A fitted model's guesses (not calculations).

CuTl2AlS4 (I-42m, no. 121) / ML-DD-RSH-CAM with spin-orbit coupling / predicted band gap: 1.31 eV
a-As2Ge6Sb7Se85 / ML-r2SCAN+D3 (remark: a learned potential made the glass) / formation energy per atom: 0.00 eV per atom
a-Ti0.45Te0.38Al0.17O1.915 / ML-r2SCAN+rVV10 (remark: a learned potential made the glass) / Young's modulus: 76 GPa
junction between Al0.375Ga0.625As0.75P0.25 and In0.3125Ga0.6875As0.9375P0.0625, (001) orientation, at the in-plane lattice constant of GaAs / ML-HSE06+SOC (remark: this method failed a lab check) / valence band step from In0.3125Ga0.6875As0.9375P0.0625 to Al0.375Ga0.625As0.75P0.25: -0.39 eV
SrPb2Se3 (Immm), neutral Se vacancy, Se-rich / ML-r2SCAN+rVV10 / E_f: 3.17 eV
BeTa2N4(110) (Fd-3m, no. 227), from the bulk band edges / ML-HSE / VBM depth below vacuum: 5.25 eV
MoV2P2 (R-3m, no. 166) / ML-r2SCAN, quasi-harmonic to first order / mean linear thermal expansion coefficient at 300 K from r2SCAN: 7.7 ppm/K
KRb2Li3Ce2ThSe9 (Pnnm, no. 58) / ML-HSE / predicted band gap: 1.67 eV
P-3m1 Cs2PtC2(11-20) on Ia-3 In2O3(100) / ML-r2SCAN+rVV10 (remark: this method failed a lab check) / work of separation: 1.39 J/m²
Ca4Hg2Te10Mo3Se2 (C2/c, no. 15) / ML-r2SCAN+rVV10 / CBM effective mass: 1.57 mₑ
CaMg7Sn16O40 (I222, no. 23) / ML-r2SCAN+U (remark: without LO-TO splitting) / highest Γ-point phonon frequency: 734 cm-1
a-Ge20Sb48Te32 / ML-r2SCAN+rVV10 (remark: a learned potential made the glass) / formation energy per atom: 0.09 eV per atom